Task: estimate the ML-r2SCAN result for gadolinium tungsten oxide (Gd₂W₄O₁₅) (P2/c, #13).
Answer: distance to the next conduction band of its spin 0.0 eV